Machine-learning estimates, not calculations

| crystal | functional | remark | work of interfacial separation [J m⁻²] |
|---|---|---|---|
| film of Im-3m Cs(110) on P21/c As2Se3(010) | estimated r²SCAN+rVV10 | this method failed a lab check: work of separation | 0.89 |
| film of P6/mmm TiB2(10-12) on Pnnm CaCl2(110) | estimated r²SCAN+rVV10 | this method failed a lab check: work of separation | 0.93 |